Estimated by a model fitted to DFT

Re(0001) on Li-ended LiAlO2(101) (γ-LiAlO2 structure)
functional: ML-r2SCAN+rVV10
remark: this method failed a lab check: a work of adhesion's change between two substrates
interfacial work of separation: 0.75 J m⁻²

Nb2O5(100) (B-type pentoxide structure) with a Ca(001) overlayer
functional: ML-r2SCAN+rVV10
remark: this method failed a lab check: a work of adhesion's change between two substrates
interfacial work of separation: 2.65 J m⁻²

Cmcm HfSi2(010) covered by Fd-3m LaRu2(100)
functional: ML-r2SCAN+rVV10
interfacial work of separation: 4.2 J m⁻²

F-43m SiC(110) covered by I4/mmm Th2N2Te(101)
functional: ML-r2SCAN+rVV10
interfacial work of separation: 1.18 J m⁻²

Sb(0001) on IrO2(100) (rutile structure)
functional: ML-r2SCAN+rVV10
remark: this method has passed no lab check, and failed one on pairs that react
interfacial work of separation: 1.33 J m⁻²

I41md NbP(001) on Pm-3n Nb3Pt(100)
functional: ML-r2SCAN+rVV10
interfacial work of separation: 4.79 J m⁻²

P6/mmm SrAg5(10-10) covered by P4/mmm TaRu(110)
functional: ML-r2SCAN+rVV10
interfacial work of separation: 2.64 J m⁻²

C2/m TiO(201) covered by I4_1md NbAs(101)
functional: ML-r2SCAN+rVV10
interfacial work of separation: 2.36 J m⁻²

Pnma GeSe(100) covered by R-3m PtCoO2(01-12)
functional: ML-r2SCAN+rVV10
remark: this method failed a lab check: work of separation
interfacial work of separation: 0.96 J m⁻²

C2/c Pd5B2(201) on Cmcm CaAg(001)
functional: ML-r2SCAN+rVV10
interfacial work of separation: 2.71 J m⁻²

Y2Si2O7(110) (thortveitite structure) with a CoAl(110) overlayer
functional: ML-r2SCAN+rVV10
remark: this method failed a lab check: a work of adhesion's change between two substrates
interfacial work of separation: 1.03 J m⁻²

Ti-terminated Ti3AlC2(0001) (312 MAX structure) with a Zn(0001) overlayer
functional: ML-r2SCAN+rVV10
remark: this method has passed no lab check, and failed one on pairs that react
interfacial work of separation: 3.39 J m⁻²

Fm-3m Cu(111) covered by I4/mmm NbPd3(112)
functional: ML-r2SCAN+rVV10
interfacial work of separation: 3.56 J m⁻²

BeO(11−20) (wurtzite structure) with a TiAl(101) overlayer
functional: ML-r2SCAN+rVV10
remark: this method failed a lab check: a work of adhesion's change between two substrates
interfacial work of separation: 0.95 J m⁻²

I4_1md TaP(103) covered by P6_3/mcm Ti5Si3(10-10)
functional: ML-r2SCAN+rVV10
interfacial work of separation: 3.84 J m⁻²

P6_3/mmc AuSn(10-11) covered by P4_132 Nb3Al2C(110)
functional: ML-r2SCAN+rVV10
interfacial work of separation: 2.74 J m⁻²

Fm-3m NiSi2(110) covered by Fm-3m Al(100)
functional: ML-r2SCAN+rVV10
interfacial work of separation: 1.81 J m⁻²

P3_221 SiO2(10-11) covered by P6_3/mmc Re(0001)
functional: ML-r2SCAN+rVV10
remark: this method failed a lab check: work of separation
interfacial work of separation: 2.52 J m⁻²

I-42d CuGaS2(101) covered by I4/mcm SrS2(100)
functional: ML-r2SCAN+rVV10
interfacial work of separation: 0.84 J m⁻²

F-43m ScPtSb(100) covered by Cmcm BaPd(010)
functional: ML-r2SCAN+rVV10
remark: this method failed a lab check: work of separation
interfacial work of separation: 1.46 J m⁻²

I4/mmm La2O2Te(103) covered by P4_2/mnm RuO2(100)
functional: ML-r2SCAN+rVV10
remark: this method failed a lab check: work of separation
interfacial work of separation: 1.48 J m⁻²

P6/mmm CoSn(20-21) covered by I4_1md NbAs(001)
functional: ML-r2SCAN+rVV10
interfacial work of separation: 3.36 J m⁻²

P6/mmm La10Si8O3(10-10) covered by Fm-3m LaTe(100)
functional: ML-r2SCAN+rVV10
interfacial work of separation: 1.34 J m⁻²

Pnnm FeP2(101) covered by P-6m2 WN(10-10)
functional: ML-r2SCAN+rVV10
remark: this method failed a lab check: work of separation
interfacial work of separation: 1.43 J m⁻²